Machine-learning estimates, not calculations

Al$_5$C$_3$N(0001) (P6$_3$/mmc)/C(111) (Fd-3m) was studied in estimated r2SCAN+rVV10, where its work of separation per unit area equals 2.33 J/m^2.